| Crystal | Theory | Remark | Young's modulus (Y) [GPa] |
|---|---|---|---|
| a-C–H (73 at.% C and 27 at.% H, 2.306 g/cc) | ML-r2SCAN+rVV10 | a learned potential made the glass | 294 |
| amorphous Si73Al27 oxynitride with 5% N | ML-r2SCAN+rVV10 | a learned potential made the glass | 84 |
| amorphous N62La38 oxide | ML-r2SCAN+rVV10 | a learned potential made the glass | 48.6 |
| a-Ag32Ga25Ge16Se27 | ML-r2SCAN+rVV10 | a learned potential made the glass | 49.1 |
| a-Zn0.75Ga0.17W0.08O1.245 | ML-r2SCAN+rVV10 | a learned potential made the glass | 87 |
| a-Ge0.65B0.35O1.825 | ML-r2SCAN+rVV10 | a learned potential made the glass | 38.3 |
| amorphous Ni73Si27 oxynitride with 18% N | ML-r2SCAN+rVV10 | a learned potential made the glass | 104 |
| a-Zn0.41Si0.38Hf0.21O1.59 | ML-r2SCAN+rVV10 | a learned potential made the glass | 91 |
| a-Zn0.4Hf0.32Zr0.28O1.6 | ML-r2SCAN+rVV10 | a learned potential made the glass | 123 |
| a-LaYSrOxNy (La:Y:Sr = 49:38:13, O:N = 77:23) | ML-r2SCAN+rVV10 | a learned potential made the glass | 75 |
| a-C–H (79 at.% C and 21 at.% H, 2.259 g/cc) | ML-r2SCAN+rVV10 | a learned potential made the glass | 273 |
| amorphous Ge60Si40 oxide | ML-r2SCAN+rVV10 | a learned potential made the glass | 52.1 |